Q: What does ML-DFT-r2SCAN give for ZrAuGa [P63mc]?
A: The permittivity at 633 nm (ε1) is 11.